Estimates for ideal, clean interfaces

* NiAl(110) on La2SiO5(100) (X1 oxyorthosilicate structure): ML-estimated r2SCAN+rVV10 (remark: this method failed a lab check: a work of adhesion's change between two substrates) work of separation 0.96 J m-2